Approximate values from a learned model (not calculations)

At the ML-r2SCAN level, Ge₆FePd₂ in Fmmm shows a ρ_calc of 7.73 g/cm³.